Q: What does an ML model of a dielectric-dependent hybrid with spin–orbit coupling give for LaGaO3/NaTaO3, strained to KTa0.25Nb0.75O3 (001) (remark: this method failed a lab check)?
A: The electron barrier from the first layer into the second is -1.47 eV.

Q: What does an ML model of a dielectric-dependent hybrid with spin–orbit coupling give for BaSnO3/LaSc0.5In0.5O3, strained to La0.5Y0.5Ga0.25Sc0.75O3 (001) (remark: this method failed a lab check)?
A: The electron barrier from the first layer into the second is 3.56 eV.

Q: What does an ML model of a dielectric-dependent hybrid with spin–orbit coupling give for K0.5Na0.5Ta0.5Nb0.5O3/NaSbO3, strained to SrTiO3 (001) (remark: this method failed a lab check)?
A: The electron barrier from the first layer into the second is -0.84 eV.

Q: What does an ML model of a dielectric-dependent hybrid with spin–orbit coupling give for LaInO3/LaYO3, strained to AgTaO3 (001) (remark: this method failed a lab check)?
A: The electron barrier from the first layer into the second is 1.75 eV.

Task: estimate the ML model of a dielectric-dependent hybrid with spin–orbit coupling result for La0.5Y0.5ScO3/SrZrO3, strained to PbSnO3 (001) (remark: this method failed a lab check).
Answer: electron barrier from the first layer into the second -0.82 eV

Q: What does an ML model of a dielectric-dependent hybrid with spin–orbit coupling give for La0.5Y0.5ScO3/AgTaO3, strained to KTaO3 (001) (remark: this method failed a lab check)?
A: The electron barrier from the first layer into the second is -2.44 eV.

Q: What does an ML model of a dielectric-dependent hybrid with spin–orbit coupling give for β-In0.25Ga1.75O3/β-Al0.5In0.5GaO3, strained to β-Al0.5In0.25Ga1.25O3 (010) (remark: this method failed a lab check)?
A: The electron barrier from the first layer into the second is 0.13 eV.

Task: estimate the ML model of a dielectric-dependent hybrid with spin–orbit coupling result for β-Al0.5In0.25Ga1.25O3/β-AlIn0.5Ga0.5O3, strained to β-Ga2O3 (001) (remark: this method failed a lab check).
Answer: electron barrier from the first layer into the second -0.06 eV

Q: What does an ML model of a dielectric-dependent hybrid with spin–orbit coupling give for Ba0.5Ca0.5TiO3/Ba0.5Pb0.5TiO3 on PbTiO3(001) (remark: this method failed a lab check)?
A: The electron barrier from the first layer into the second is -0.05 eV.

Q: What does an ML model of a dielectric-dependent hybrid with spin–orbit coupling give for SrSnO3/Ba0.5Sr0.5ZrO3, strained to KTaO3 (001) (remark: this method failed a lab check)?
A: The electron barrier from the first layer into the second is 1.34 eV.

Task: estimate the ML model of a dielectric-dependent hybrid with spin–orbit coupling result for β-Al0.5In0.5GaO3/β-Ga2O3 on β-Al0.25Ga1.75O3(010) (remark: this method failed a lab check).
Answer: electron barrier from the first layer into the second 0.14 eV

Q: What does an ML model of a dielectric-dependent hybrid with spin–orbit coupling give for β-In0.25Ga1.75O3/β-Al1.5Ga0.5O3, strained to β-Lu2O3 (001) (remark: this method failed a lab check)?
A: The electron barrier from the first layer into the second is 1.40 eV.

Q: What does an ML model of a dielectric-dependent hybrid with spin–orbit coupling give for β-AlIn0.5Ga0.5O3/β-Al1.5In0.25Ga0.25O3, strained to β-Ga2O3 (001) (remark: this method failed a lab check)?
A: The electron barrier from the first layer into the second is 0.75 eV.

Q: What does an ML model of a dielectric-dependent hybrid with spin–orbit coupling give for BiAl0.75Lu0.25O3/Ca0.5Pb0.5Hf0.25Ge0.75O3 on Ba0.5Sr0.5TiO3(001) (remark: this method failed a lab check)?
A: The electron barrier from the first layer into the second is 0.75 eV.

Q: What does an ML model of a dielectric-dependent hybrid with spin–orbit coupling give for PbTiO3/K0.5Ag0.5Ta0.75Sb0.25O3, strained to K0.5Na0.5TaO3 (001) (remark: this method failed a lab check)?
A: The electron barrier from the first layer into the second is 0.35 eV.

Q: What does an ML model of a dielectric-dependent hybrid with spin–orbit coupling give for β-Al0.5In0.25Ga1.25O3/β-Al0.75Ga1.25O3, strained to β-In0.25Ga1.75O3 (−201) (remark: this method failed a lab check)?
A: The electron barrier from the first layer into the second is 0.25 eV.

Q: What does an ML model of a dielectric-dependent hybrid with spin–orbit coupling give for BaTi0.5Ge0.5O3/LaScO3 on KTaO3(001) (remark: this method failed a lab check)?
A: The electron barrier from the first layer into the second is 1.92 eV.

Task: estimate the ML model of a dielectric-dependent hybrid with spin–orbit coupling result for La0.5Bi0.5ScO3/LaScO3 on SrTiO3(001) (remark: this method failed a lab check).
Answer: electron barrier from the first layer into the second 1.59 eV

Task: estimate the ML model of a dielectric-dependent hybrid with spin–orbit coupling result for CaSn0.5Ge0.5O3/NaTaO3, strained to La0.5Bi0.5ScO3 (001) (remark: this method failed a lab check).
Answer: electron barrier from the first layer into the second 0.24 eV

Q: What does an ML model of a dielectric-dependent hybrid with spin–orbit coupling give for KNbO3/BiScO3, strained to NdScO3 (001) (remark: this method failed a lab check)?
A: The electron barrier from the first layer into the second is 1.23 eV.

Q: What does an ML model of a dielectric-dependent hybrid with spin–orbit coupling give for β-Ga2O3/β-AlIn0.25Ga0.75O3, strained to β-Al0.5Ga1.5O3 (001) (remark: this method failed a lab check)?
A: The electron barrier from the first layer into the second is 0.52 eV.

Task: estimate the ML model of a dielectric-dependent hybrid with spin–orbit coupling result for LaScO3/PbZr0.25Ti0.75O3, strained to Ba0.5Pb0.5ZrO3 (001) (remark: this method failed a lab check).
Answer: electron barrier from the first layer into the second -2.68 eV

Task: estimate the ML model of a dielectric-dependent hybrid with spin–orbit coupling result for PbZrO3/PbHfO3, strained to BaSn0.5Ge0.5O3 (001) (remark: this method failed a lab check).
Answer: electron barrier from the first layer into the second -0.09 eV

Q: What does an ML model of a dielectric-dependent hybrid with spin–orbit coupling give for LaScO3/Ba0.5Pb0.5ZrO3, strained to CaTiO3 (001) (remark: this method failed a lab check)?
A: The electron barrier from the first layer into the second is -1.85 eV.